Estimates from a network trained on simulations for materials that may not exist

When CsKPtBr6 (P4/mnc) is calculated with ML-r²SCAN+rVV10, the hole mass is 3.15 m_e. We ran ML-r²SCAN with HSE06 band edges on Pt3Zn on Ge(110) (remark: this method failed a lab check) and found that its electron barrier is 0.64 eV.